| Crystal | Theory | Remark | Electron barrier [eV] |
|---|---|---|---|
| hexagonal HfB2(10-11)/cubic Rb2PbCl6(111) interface | ML-r2SCAN+rVV10 with HSE06 band edges | this method failed a lab check | -0.31 |
| bcc Cr(111)/monoclinic Y2SiO5(10-1) interface | ML-r2SCAN+rVV10 with HSE06 band edges | this method failed a lab check | 1.85 |
| tetragonal Hf3Si2(110)/orthorhombic SiSe2(010) interface | ML-r2SCAN+rVV10 with HSE06 band edges | this method failed a lab check | 1.26 |
| orthorhombic FeAl6(100)/monoclinic Ag2SiS3(10-1) interface | ML-r2SCAN+rVV10 with HSE06 band edges | this method failed a lab check | 0.97 |
| hexagonal Re(10-11)/rhombohedral KTbS2(10-14) interface | ML-r2SCAN+rVV10 with HSE06 band edges | this method failed a lab check; 4f levels left out | 0.56 |
| bcc Nb(110)/orthorhombic antiperovskite Ba3GeO(010) interface | ML-r2SCAN+rVV10 with HSE06 band edges | this method failed a lab check | 0.57 |
| delafossite PtCoO2(0001)/cubic SrF2(110) interface, fit 4 | ML-r2SCAN+rVV10 with HSE06 band edges | this method failed a lab check | 2.71 |
| tetragonal TiAlN2(001) [rock salt (100)]/tetragonal BiOBr(001) interface | ML-r2SCAN+rVV10 with HSE06 band edges | this method failed a lab check | -0.63 |
| hexagonal TaS2(0001)/orthorhombic CaZrO3(100) interface | ML-r2SCAN+rVV10 with HSE06 band edges | this method failed a lab check | 4.02 |
| cubic NbN(100)/monoclinic ZnSiO3(110) interface, fit 2 | ML-r2SCAN+rVV10 with HSE06 band edges | this method failed a lab check | 1.43 |
| Pm-3m YMg(100) on P4/nmm SrTiN2(001) | ML-r2SCAN+rVV10 with HSE06 band edges | this method failed a lab check | -0.06 |
| I4/mmm MoSi2(101) on I-42m Cu2CdGeSe4(103) | ML-r2SCAN+rVV10 with HSE06 band edges | this method failed a lab check | 0.04 |
| hexagonal TaB2(0001)/tetragonal CdZnTe2(001) [zincblende (100)] interface | ML-r2SCAN+rVV10 with HSE06 band edges | this method failed a lab check | 0.67 |
| hexagonal Pt2B(10-10)/rhombohedral B6P(10-11) interface | ML-r2SCAN+rVV10 with HSE06 band edges | this method failed a lab check | 1.85 |
| hexagonal Tb(10-10)/tetragonal GeO2(100) interface | ML-r2SCAN+rVV10 with HSE06 band edges | this method failed a lab check; 4f levels left out | -0.22 |
| trigonal Sb2Te(0001)/tetragonal InGaAs2(001) [zincblende (100)] interface | ML-r2SCAN+rVV10 with HSE06 band edges | this method failed a lab check | 0.42 |